Machine-learning estimates, not calculations

silicon, C_Si-F_Si complex by estimated HSE06 => binding energy in the neutral charge state 1.2 eV